Approximate values from a learned model for materials that may not exist

With an ML model of the study of adsorption in HSE06 (starting from r2SCAN+rVV10's structures), we obtain for the Ac6US12(10-14) surface (R-3m, #166) an adsorption energy E_ads of CO calculated with the HSE06 hybrid functional of -0.31 eV.
Calculations on NiCr3O8 (P1, #1) with ML-r2SCAN+U yield an electron band mass of 6.9 m_0.
Calculations on Ca2CdAs2 (P2_1/c, #14) with ML-r2SCAN+rVV10 yield a predicted bandgap energy of 1.26 eV.
Calculations on Y3NiGaS7 (P6_3, #173) with ML-DFT (r2SCAN) yield a shear modulus μ of 36.6 GPa.
Calculations on MgHf2Nb3N6 (C2/m, #12) with ML-DFT (PBEsol) yield a predicted bandgap energy of 0.00 eV.
With ML-DFT (r2SCAN), we obtain for NiRh4CuGa2 (P4/mmm) a predicted bandgap energy of 0.00 eV.
Calculations on rutile-type MgF2(110) covered by CuAu(101) with ML-r2SCAN+rVV10 with HSE06 band edges yield an electron Schottky barrier of 3.19 eV.
With ML-DFT (r2SCAN), we obtain for the VCoPt14(115) surface (P4/mmm, #123) an E_vac − E_F of 5.48 eV.